Surrogate-model predictions

ML-estimated r²SCAN+rVV10 run on Fd-3m PrPt2(100) on P63/mmc MoS2(0001) (remark: this method failed a lab check: work of separation) finished: work of separation = 1.12 J/m²